Surrogate-model predictions

With ML-estimated HSE06, we obtain for Mg on Be's site next to interstitial Cr in wurtzite BeO [P63mc] a pair binding energy (isolated defects minus complex) for neutral pair from neutral constituents of 0.72 eV.
Calculations on a beryllium–yttrium defect pair (Be_Hf–Y_Hf) in hafnium(IV) silicate (HfSiO4) [I4_1/amd, tetragonal] with surrogate HSE06 yield a pair binding energy (isolated defects minus complex) for Be_Hf[2-] + Y_Hf[-] → (Be_Hf–Y_Hf)[3-] of -0.42 eV.